Machine-learning estimates, not calculations

According to ML-estimated r²SCAN+rVV10, MgV2O6 (001) with a ThIr5 (11-21) overlayer (remark: this method failed a lab check: work of separation) has a work of separation of 1.73 J/m².
At the ML-estimated r²SCAN+rVV10 level, Sc5Ge3 (10-10) with a Zr5Si3 (10-11) overlayer shows a work of separation of 2.98 J/m².
At the ML-estimated r²SCAN+rVV10 level, Pd3S (110) with a Cr5B3 (112) overlayer shows a work of separation of 3.99 J/m².
According to ML-estimated r²SCAN+rVV10, TlInSe2 (100) with a SrMg2As2 (10-11) overlayer has a work of separation of 0.35 J/m².
According to ML-estimated r²SCAN+rVV10, VSi-terminated V3Si (001) covered by Be (0001) (remark: this method has passed no lab check, and failed one on pairs that react) has a work of separation of 3.46 J/m².
According to ML-estimated r²SCAN+rVV10, Be(0001) on SnO2(101) (rutile structure) (remark: this method failed a lab check: a work of adhesion's change between two substrates) has a work of separation of 2.84 J/m².
According to ML-estimated r²SCAN+rVV10, TaTe2 (20-1) with a Cr2AlC (0001) overlayer has a work of separation of 1.91 J/m².
At the ML-estimated r²SCAN+rVV10 level, SrMoO4 (101) with a MgH2 (100) overlayer shows a work of separation of 0.43 J/m².
At the ML-estimated r²SCAN+rVV10 level, P63/mmc MnSb(10-11) on I4/mmm MoSi2(101) shows a work of separation of 2.32 J/m².
According to ML-estimated r²SCAN+rVV10, hexagonal NbN (10-10) with a Hf2Si (001) overlayer has a work of separation of 4.39 J/m².
At the ML-estimated r²SCAN+rVV10 level, Mo2N (101) with a NbRu (101) overlayer shows a work of separation of 5.19 J/m².
At the ML-estimated r²SCAN+rVV10 level, Nb2O5 (001) with a BaNbO3 (110) overlayer (remark: this method failed a lab check: work of separation) shows a work of separation of 1.61 J/m².
According to ML-estimated r²SCAN+rVV10, Pm-3m FeRh(110) on P63/mcm Y5Si3(0001) has a work of separation of 2.84 J/m².
At the ML-estimated r²SCAN+rVV10 level, Pm-3m Pd3Sn(100) on Im-3m Cs(110) shows a work of separation of 1.23 J/m².
At the ML-estimated r²SCAN+rVV10 level, BaZrN2 (001) with a TbHg (100) overlayer (remark: this method failed a lab check: work of separation) shows a work of separation of 1.4 J/m².
According to ML-estimated r²SCAN+rVV10, Ba2PbO4 (001) with a Pd2Ge (10-10) overlayer (remark: this method failed a lab check: work of separation) has a work of separation of 1.27 J/m².